- largely disordered RuTl/amorphous ZrO2 interface, interfacial oxygen 2 nm⁻²: ML-r²SCAN (remark: a learned potential made the glass) unrelaxed work of separation 1.44 J/m²
- largely disordered HfPb/amorphous HfO2 interface: ML-r²SCAN (remark: a learned potential made the glass) unrelaxed work of separation 2.13 J/m²
- crystalline TaWN2/amorphous Al2O3 interface: ML-r²SCAN (remark: a learned potential made the glass) unrelaxed work of separation 1.18 J/m²
- crystalline Be3VN4/amorphous ZrO2 interface, interfacial oxygen 2 nm⁻²: ML-r²SCAN (remark: a learned potential made the glass) unrelaxed work of separation 3.92 J/m²
- V3Pt on amorphous HfSiO4: ML-r²SCAN (remark: a learned potential made the glass) unrelaxed work of separation 1.90 J/m²
- VTi/amorphous SiO2 interface: ML-r²SCAN (remark: a learned potential made the glass) unrelaxed work of separation 3.17 J/m²
- crystalline Mo3HfC4/amorphous HfO2 interface: ML-r²SCAN (remark: a learned potential made the glass) unrelaxed work of separation 1.71 J/m²
- crystalline HfNbC2 on amorphous Al2O3: ML-r²SCAN (remark: a learned potential made the glass) unrelaxed work of separation 1.37 J/m²